Predictions of a model fitted to DFT for known or invented materials.

* CoAl (110)/In2O3 (110) (bixbyite type): ML-r2SCAN+rVV10 (remark: this method failed a lab check) separation work 2.0 J m⁻²
* Re(0001) on CaTiO3(100) (orthorhombic perovskite structure): ML-r2SCAN+rVV10 (remark: this method failed a lab check) separation work 1.5 J m⁻²
* Ni(111) on Mo2C(101) (ζ-Fe2N structure): ML-r2SCAN+rVV10 (remark: this method failed a lab check) separation work 4.1 J m⁻²
* Zn (0001)/HfO2 (001) (tetragonal zirconia type): ML-r2SCAN+rVV10 (remark: this method failed a lab check) separation work 0.5 J m⁻²
* Ta (110)/rock salt-type ZrC (001): ML-r2SCAN+rVV10 (remark: this method failed a lab check) separation work 3.5 J m⁻²
* Ba (110)/cubic perovskite-type SrVO3 (110): ML-r2SCAN+rVV10 (remark: this method failed a lab check) separation work 1.7 J m⁻²
* Cu (111)/orthorhombic perovskite-type LaScO3 (100): ML-r2SCAN+rVV10 (remark: this method failed a lab check) separation work 1.2 J m⁻²
* Cu3Au (111)/molybdenum disilicide-type MoSi2 (101): ML-r2SCAN+rVV10 (remark: this method failed a lab check) separation work 3.1 J m⁻²
* Rh (111)/FeSi-type CoSi (110): ML-r2SCAN+rVV10 (remark: this method failed a lab check) separation work 4.3 J m⁻²
* Ag(111) on BeO(11−20) (wurtzite structure): ML-r2SCAN+rVV10 (remark: this method failed a lab check) separation work 0.5 J m⁻²
* Nb (110)/Ta-terminated TaN (10−11) (tungsten carbide type): ML-r2SCAN+rVV10 (remark: this method failed a lab check) separation work 4.3 J m⁻²
* Rh (001)/C40-type NbSi2 (11−21): ML-r2SCAN+rVV10 (remark: this method failed a lab check) separation work 5.2 J m⁻²
* Ir (111)/wolframite-type InTaO4 (010): ML-r2SCAN+rVV10 (remark: this method failed a lab check) separation work 1.5 J m⁻²
* Cu3Au (111)/Fe2P-type Pd2Si (11−21): ML-r2SCAN+rVV10 (remark: this method failed a lab check) separation work 2.8 J m⁻²
* La (111)/Ta-terminated TaN (0001) (ε-TaN type): ML-r2SCAN+rVV10 (remark: this method failed a lab check) separation work 3.5 J m⁻²
* Cu (001)/Mo-terminated rhombohedral MoB2-type MoB2 (0001): ML-r2SCAN+rVV10 (remark: this method failed a lab check) separation work 4.1 J m⁻²